Approximate values from a learned model:

When Gd5Th3Zr2Te5 (P-1) is calculated with ML-HSE06 hybrid DFT, the estimated Eg is 0.00 eV.